# Predictions of a model fitted to DFT for possibly hypothetical materials

With ML-DFT-r2SCAN, we obtain for BaNdCdPSe<sub>2</sub> (space group P-3) a static k value of 16.4.
Calculations on RbNaPuCl<sub>6</sub> (space group P-31c) with ML-r2SCAN+U+rVV10 and HSE06 yield a static k value of 5.33.
With ML-DFT-r2SCAN, we obtain for ScSb<sub>3</sub>S<sub>6</sub> (space group Pbam) a static k value of 35.6.
Calculations on C<sub>14</sub>H<sub>13</sub>N<sub>3</sub>O<sub>7</sub> (space group P-1) with ML-PBEsol+U yield a static k value of 4.75.
Calculations on tetragonal SmVO<sub>4</sub> (space group I4<sub>1</sub>/amd) with ML-DFT-r2SCAN yield a static k value of 11.0.
With ML-DFT-r2SCAN, we obtain for Tb4Ti3O12 (space group R-3) a static k value of 55.1.
Calculations on LaWSbO<sub>6</sub> (space group C2/m) with ML-r2SCANh yield a static k value of 16.8.
Calculations on LiV5O7F (space group R3m) with ML-r2SCAN+U and HSE06 yield a static k value of 13.9.
With ML-r2SCANh, we obtain for SrCaSn<sub>2</sub>O<sub>6</sub> (space group R-3) a static k value of 10.1.
Calculations on Na<sub>5</sub>NBr<sub>2</sub> (space group Immm) with ML-DFT-r2SCAN yield a static k value of 8.5.
Calculations on Sr3In2As4 (space group C2/c) with ML-r2SCANh yield a static k value of 18.2.
With ML-DFT-r2SCAN, we obtain for Sr2SiO4 (space group P21/m) a static k value of 10.0.
With ML-r2SCAN and r2SCAN+rVV10, we obtain for Rb<sub>2</sub>LiVTe<sub>4</sub> (space group Fddd) a static k value of 9.3.
With ML-DFT-r2SCAN, we obtain for Ca<sub>3</sub>Bi<sub>2</sub>O<sub>6</sub> (space group P-3c1) a static k value of 14.7.
Calculations on LiPaUO<sub>6</sub> (space group P321) with ML-DFT-r2SCAN yield a static k value of 22.0.
With ML-DFT-r2SCAN, we obtain for Na<sub>2</sub>Gd<sub>2</sub>GeO<sub>6</sub> (space group C2/m) a static k value of 13.1.
With ML-r2SCAN+U and HSE06, we obtain for NaHoO<sub>2</sub> (space group C2/c) a static k value of 14.4.
Calculations on RaB<sub>2</sub>O<sub>4</sub> (space group Pbcn) with ML-DFT-r2SCAN yield a static k value of 7.5.
Calculations on Y<sub>2</sub>ScGa<sub>3</sub>Si<sub>3</sub>O<sub>15</sub> (space group P-1) with ML-DFT-r2SCAN yield a static k value of 12.6.
Calculations on Tl<sub>3</sub>BSe<sub>3</sub> (space group P2<sub>1</sub>/m) with ML-r2SCAN and r2SCAN+rVV10 yield a static k value of 25.1.
With ML-DFT-r2SCAN, we obtain for C8H9NO6 (space group I4/mmm) a static k value of 4.48.
Calculations on Sr<sub>2</sub>WO<sub>5</sub> (space group C2) with ML-DFT-r2SCAN yield a static k value of 10.3.
Calculations on SrMg2Ga2N4 (space group Cm) with ML-DFT-r2SCAN yield a static k value of 15.6.
Calculations on Mg<sub>3</sub>Tl<sub>3</sub>W<sub>3</sub>N<sub>11</sub> (space group P2<sub>1</sub>3) with ML-DFT-r2SCAN yield a static k value of 13.7.
With ML-r2SCAN+U and HSE06, we obtain for AgCoO<sub>2</sub> (space group P4/nmm) a static k value of 11.5.
With ML-DFT-r2SCAN, we obtain for orthorhombic Cu₂MgSiTe₂S₂ (space group Pmn2₁, no. 31) a static k value of 9.5.
With ML-DFT-r2SCAN, we obtain for Na<sub>12</sub>Hf<sub>6</sub>SnPt<sub>2</sub>O<sub>24</sub> (space group R-3m) a static k value of 11.8.
With ML-DFT-r2SCAN, we obtain for LiFeF<sub>4</sub> (space group I4<sub>1</sub>/a) a static k value of 9.0.
Calculations on Zr<sub>2</sub>ON<sub>2</sub> (space group P1) with ML-DFT-HSE06 yield a static k value of 26.5.
With ML-DFT-HSE06, we obtain for BaWO4 (space group I41/a) a static k value of 8.9.
Calculations on Ba<sub>3</sub>La<sub>3</sub>Dy<sub>5</sub>Zn<sub>2</sub>O<sub>17</sub> (space group Ia-3d) with ML-HSE06+D3 yield a static k value of 21.2.
With ML-r2SCAN+U and HSE06, we obtain for RaTi<sub>8</sub>O<sub>16</sub> (space group P-1) a static k value of 34.3.